# Properties predicted by machine learning for materials that may not exist (not first-principles results)

## junction between strontium zirconate and lead metastannate, pseudomorphic on LaScO3(001)
an ML model of a dielectric-dependent hybrid with spin–orbit coupling results
remark: this method failed a lab check
barrier height for electrons going from SrZrO3 to PbSnO3: -1.85 eV

## amorphous Si0.48Al0.42Sr0.1O1.17N0.35
an ML model of a learned potential results
mass density ρ_m: 2.92 g/cm³